NpRb₃S₈Y₃ (R3̄m, no. 166) was studied in ML-r2SCAN+rVV10, where its effective mass of electrons equals 4.1 m₀.

a-Zr₂₂Se₇₈ was studied in ML-r2SCAN with HSE06's shift (remark: a learned potential made the glass; this method failed a lab check), where its predicted optical band gap (Tauc) equals 1.56 eV.

BiGaS₂Se (P2₁/m, no. 11) (at T = 300 K) was studied in ML-r2SCAN+rVV10, where its lattice thermal conductivity κl in the absence of isotopic disorder equals 1.61 W/(m·K).

Within ML-r²SCAN, Mg₂Sb₂Sn(101̄1) surface (P3̄m1, no. 164) is found to have a VBM depth below vacuum of 4.02 eV.

Within ML-r²SCAN, Ga₃GeSiSn (I4₁22, no. 98) is found to have a shear elastic modulus of 28.6 GPa.

Within ML-r²SCAN, the (013) surface of ZrCuSi (Pnma) is found to have a workfunction of 4.06 eV.

Within ML-r²SCAN, FrH₃Zn (P2₁2₁2₁, no. 19) is found to have an ε_elec from r2SCAN of 3.03.

Within ML-r²SCAN, ZnIn2Te4 (I-42m) is found to have an ε_elec from r2SCAN of 8.7.